Estimates, from a fitted model

ML-estimated band-gap energy [electron-volts]:
MnAg2SnS4 is 1.87
Cd0.01Sn0.99O2 is 3.81
Pt0.97Pd0.03Se2 is 0.93
Pr2Co2S2O3 is 1.45
Ba2Ag0.05Tl0.95Cu3S5 is 0.95
Br15Cl6Er2Sb3 is 2.32
CsHgHoSe3 is 2.47
Sr0.94Eu0.06InCuSe3 (Pnma) is 1.81